Estimates, from a fitted model

# ML-estimated mean atomic volume [Å³]; ML-estimated total thermal conductivity [W/(m K)]; ML-estimated T_m [K]
Ni3(PbTe)2 21 9.5 996
CsGdHgS3 28 0.73 1309
HgH4C6BrClO2 13.9 1.29 520
Rb3CeScF9 17.6 1.42 1212
Tl3VAg2F10 16.8 0.451 628
P1.5V0.5O5 12.8 3.39 930
Y11Ni4Ir9 19.9 14.2 1672
Li2MoS5O19 13.2 2.22 610
AgH2Pb2I2ClO2 22 0.430 734
BaKS4V 27 1.10 1159
Fe2SiN2O2 11.6 8.3 1517
Dy2Ge5Si3 19.5 19.9 1136
Na2P4PtH2O 17.4 2.22 824
NdZnO2 14.5 2.57 1747
NaTbF5 13.1 2.36 876
Cs2CdGeS4 31 0.79 1117
Sr0.33Cd0.67ZrO3 13.1 2.07 2125
YBr6 35 0.79 480
KSbCl4 [P2_1/c] 30 0.59 523
La3Ge4W2 22 1.86 1772
Na3CeBi2 [P-3m1] 30 1.36 1066
Bi2Fe2O5 13.8 2.12 1278
Ca6Si6Ir2Ni3O30 12.6 2.62 1429
NbCd3SbPdO9 12.4 2.03 1528
Lu2Ti4O11 11.4 2.56 2028
Cu8Ge 12.1 85 1176
OH4ZrP3 14.1 3.21 681
K2TiH2SeBr5 27 0.58 599
Y0.95La0.05ClO 16.9 3.34 1753
BSr6PO10 14.8 1.56 1929
Ca2Ga2SiH2S8 20 1.24 1043
CoPSe 14.8 15.6 1474